At the ML-r²SCAN+rVV10 level, TaXe8I7F56 [I4] shows a hole mass of 18.7 m_e. According to ML-r²SCAN, Tl2SeO4 (thallium selenate) [P212121] has a hole mass of 3.18 m_e. At the ML-r²SCAN level, Tl2CuF8 [C2/m] shows a hole mass of 5.4 m_e. At the ML-r²SCAN level, Na2Zr3Cd3AgF22 [P1] shows a hole mass of 15.0 m_e. According to ML-r²SCAN+rVV10, BaSr2CaTe4 [P2/m] has a hole mass of 0.67 m_e. According to ML-r²SCAN+U, Lu2Sc3Mn8O17 [P1] has a hole mass of 6.9 m_e. At the ML-HSE06 with spin-orbit coupling where it matters, averaged at 300 K, over all directions level, Sr4As3PO14 [C2/m] shows a mean hole mass in HSE06 of 6.3 mₑ. At the ML-r²SCAN+rVV10 level, Bi3SeI7 [P3m1] shows a hole mass of 2.19 m_e. According to ML-r²SCAN, K2Ni(CN)4 [P21/c] has a hole mass of 12.7 m_e. According to ML-r²SCAN+U+rVV10, Fe11GeBr4OF19 [C2/c] has a hole mass of 22.4 m_e. According to ML-r²SCAN, Sr4SiN4 [Aem2] has a hole mass of 2.20 m_e. According to ML-r²SCAN+rVV10, La2MgS4 [Pnma] has a hole mass of 1.72 m_e. According to ML-HSE06, K4In8Te9 [C2] has a hole mass of 0.90 m_e. At the ML-r²SCAN level, MgSc2W4O16 [C2/c] shows a hole mass of 4.8 m_e. According to ML-r²SCAN, KPrMo2O8 [Pbcn] has a hole mass of 4.5 m_e. According to ML-r²SCAN+rVV10, NaInSnS4 [P1] has a hole mass of 1.62 m_e. According to ML-r²SCAN, K2Zn2W3O12 [Pnma] has a hole mass of 9.3 m_e. According to ML-r²SCAN+rVV10, NaBaCuCl4 [P21/m] has a hole mass of 4.0 m_e. At the ML-r²SCAN level, BiAlGeO5 [Pbam] shows a hole mass of 1.29 m_e. According to ML-r²SCAN, RaLu2SO7 [Pnma] has a hole mass of 4.1 m_e. At the ML-r²SCAN level, Mg2S5N8 [Pmn21] shows a hole mass of 3.8 m_e. According to ML-HSE06 with spin-orbit coupling where it matters, averaged at 300 K, Zn3SbBr2F [Pm] has a mean hole mass in HSE06 of 0.291 mₑ. According to ML-r²SCAN+rVV10, C7H2AgBr3O2 [P21/c] has a hole mass of 4.0 m_e. At the ML-r²SCAN+rVV10 level, GaMo4Te8 [F-43m] shows a hole mass of 3.3 m_e.